| compound | symmetry | case | functional | valence band maximum below the vacuum level [eV] |
|---|---|---|---|---|
| HfTaBiPbO8 (211) | Amm2, No. 38 | from the bulk band edges | ML-DFT (r2SCAN) | 7.00 |
| Ca2PF (0001) | R-3m, No. 166 | from the bulk band edges | ML-DFT (r2SCAN) | 3.17 |
| Ga(BrO3)3 (10-10) | P63, No. 173 | from the bulk band edges | ML-DFT (r2SCAN) | 9.08 |
| Cs2YUSe4 (101) | P2/m, No. 10 | from the bulk band edges | ML-r2SCAN+rVV10 | 2.46 |
| Ba3MoO6 | P21/c | (10-1) surface, from the bulk band edges | ML-hybrid DFT (HSE06) | 5.95 |
| InO(OH) | Pmn21, No. 31 | (230) surface plane, from the bulk band edges | ML-hybrid DFT (HSE06) | 7.47 |
| Ta2Pd3Se8 (111) | Pbam, No. 55 | from the bulk band edges | ML-hybrid DFT (HSE06) | 5.65 |
| GaAs | F-43m | (100) surface, from the bulk band edges | ML-DFT (r2SCAN) | 4.82 |